# Surrogate-model predictions for materials that may not exist

## VNiGe₂ [P4/nmm, #129]
ML-r2SCAN results
hyperbolic spectral bandwidth Δ(ħω): 0.000 eV

## LaInNb₃ [P2₁/m, #11]
ML-r²SCAN+rVV10 results
hyperbolic spectral bandwidth Δ(ħω): 0.000 eV

## Sr₂RhGa [P4/mmm, #123]
ML-r2SCAN results
hyperbolic spectral bandwidth Δ(ħω): 0.000 eV

## ScTiAlPt [I4mm, #107]
ML-r2SCAN results
hyperbolic spectral bandwidth Δ(ħω): 0.000 eV

## TiNbCN [R3m, #160]
ML-r2SCAN results
hyperbolic spectral bandwidth Δ(ħω): 0.000 eV

## Ca3Th9In8Ag3 [Immm]
ML-r2SCAN results
hyperbolic spectral bandwidth Δ(ħω): 0.000 eV

## Y₇Ho₃In₁₄Au₉ [P3̄1m, #162]
ML-r2SCAN results
hyperbolic spectral bandwidth Δ(ħω): 0.000 eV

## Ce₂HfBi₃ [P2₁/m, #11]
ML-r2SCAN results
hyperbolic spectral bandwidth Δ(ħω): 0.000 eV

## Y₃Mg₄Au₄ [Immm, #71]
ML-r2SCAN results
hyperbolic spectral bandwidth Δ(ħω): 0.000 eV

## PdPt2Ga [P4/mmm]
ML-r2SCAN results
hyperbolic spectral bandwidth Δ(ħω): 0.000 eV

## Ca2AuPt4Ge3 [Cmme]
ML-r2SCAN results
hyperbolic spectral bandwidth Δ(ħω): 0.000 eV

## Zn₄Pt₁₅Si [P4/mmm, #123]
ML-r2SCAN results
hyperbolic spectral bandwidth Δ(ħω): 0.000 eV

## CsZn3Sn9Au3Se8 [Immm]
ML-r²SCAN+rVV10 results
hyperbolic spectral bandwidth Δ(ħω): 0.002 eV

## Ba₁₀MgIn₁₂Co [Immm, #71]
ML-r2SCAN results
hyperbolic spectral bandwidth Δ(ħω): 0.000 eV

## Zn2Co2InSn3 [Cm]
ML-r2SCAN results
hyperbolic spectral bandwidth Δ(ħω): 0.000 eV

## Sc₄AgPt₂Au [P4/mmm, #123]
ML-r2SCAN results
hyperbolic spectral bandwidth Δ(ħω): 0.000 eV

## FeNiAs₆ [C2/m, #12]
ML-r2SCAN results
hyperbolic spectral bandwidth Δ(ħω): 0.000 eV

## PdZn2MnS4 [I-42m]
ML-r2SCAN results
hyperbolic spectral bandwidth Δ(ħω): 0.000 eV

## LiNiGe₂ [Cmcm, #63]
ML-r2SCAN results
hyperbolic spectral bandwidth Δ(ħω): 0.000 eV

## TmPdIn [P6̄2m, #189]
ML-r2SCAN results
hyperbolic spectral bandwidth Δ(ħω): 0.000 eV

## Pt₅PdSb [P4/mmm, #123]
ML-r2SCAN results
hyperbolic spectral bandwidth Δ(ħω): 0.000 eV

## TbYAsSe [R3m, #160]
ML-r²SCAN+rVV10 results
hyperbolic spectral bandwidth Δ(ħω): 0.000 eV

## Ag₇SiF₁₂ [R3̄, #148]
ML-r2SCAN results
hyperbolic spectral bandwidth Δ(ħω): 0.141 eV

## HfMgSn [Cmcm, #63]
ML-r2SCAN results
hyperbolic spectral bandwidth Δ(ħω): 0.000 eV

## TeIrPdSe₃ [P3̄m1, #164]
ML-r²SCAN+rVV10 results
hyperbolic spectral bandwidth Δ(ħω): 0.000 eV

## Y₁₅Al₁₁CrGa₁₄Ag₇ [P3̄m1, #164]
ML-r2SCAN results
hyperbolic spectral bandwidth Δ(ħω): 0.000 eV

## Y₂Ni₂Cr [P4/mbm, #127]
ML-r2SCAN results
hyperbolic spectral bandwidth Δ(ħω): 0.000 eV

## Th4OsSe3 [P2/c]
ML-r²SCAN+rVV10 results
hyperbolic spectral bandwidth Δ(ħω): 0.000 eV

## La₄TlInN₂ [Cmme, #67]
ML-r2SCAN results
hyperbolic spectral bandwidth Δ(ħω): 0.000 eV

## LaTbAl3Ru [P63/mmc]
ML-r2SCAN results
hyperbolic spectral bandwidth Δ(ħω): 0.000 eV

## Ca₇ZrScAl₈Sn₇ [P1̄, #2]
ML-r2SCAN results
hyperbolic spectral bandwidth Δ(ħω): 0.000 eV

## Ba2La3S6 [C2/m]
ML-r²SCAN+rVV10 results
hyperbolic spectral bandwidth Δ(ħω): 0.000 eV